Task: estimate the ML-r2SCAN meta-GGA result for BaLaHoScSe3 (R-3m).
Answer: Drude plasma frequency calculated with r2SCAN 2.8 eV

Q: What does ML-r2SCAN meta-GGA give for TaCu4Pt5 (P4/mmm)?
A: The unscreened plasma frequency is 5.8 eV.

Q: What does ML-r2SCAN meta-GGA give for Ni3AlSi2 (P6/mmm)?
A: The unscreened plasma frequency is 5.2 eV.

Q: What does ML-r2SCAN meta-GGA give for Ca3Rh7Au2 (R-3m)?
A: The unscreened plasma frequency is 3.4 eV.

Q: What does ML-r2SCAN meta-GGA give for Mg9Zr3Ga4Pt16 (R-3m)?
A: The Drude plasma frequency calculated with r2SCAN is 3.7 eV.

Q: What does ML-r2SCAN meta-GGA give for Y2Pt3P (Fmmm)?
A: The unscreened plasma frequency is 2.9 eV.

Q: What does ML-r2SCAN meta-GGA give for Mg2Sc6Ag2Ru (P-6m2)?
A: The unscreened plasma frequency is 2.5 eV.

Q: What does ML-r2SCAN meta-GGA give for Ca2LaSnO (P4/mmm)?
A: The unscreened plasma frequency is 3.3 eV.

Task: estimate the ML-r2SCAN meta-GGA result for Ca2RhCr2 (Immm).
Answer: unscreened plasma frequency 2.7 eV

Q: What does ML-r2SCAN meta-GGA give for InSn2Rh3Se2S (Pc)?
A: The unscreened plasma frequency is 1.2 eV.

Q: What does ML-r2SCAN meta-GGA give for CaOsB2 (Pnma)?
A: The unscreened plasma frequency is 2.1 eV.

Task: estimate the ML-r2SCAN, from the Fermi surface result for Zr2Si3 (Pmma).
Answer: mean plasma frequency 3.1 eV

Q: What does ML-r2SCAN meta-GGA give for ThAg3SbIr2Au (C2/c)?
A: The unscreened plasma frequency is 3.4 eV.

Q: What does ML-r2SCAN+rVV10 give for Y6SnTa3S2 (C2/m)?
A: The unscreened plasma frequency is 2.1 eV.

Q: What does ML-r2SCAN meta-GGA give for La3Y2Ga3Si14 (Pm-3n)?
A: The unscreened plasma frequency is 3.5 eV.

Q: What does ML-r2SCAN meta-GGA give for Y6Sc7In6Fe9Mo6 (P4/mmm)?
A: The unscreened plasma frequency is 2.0 eV.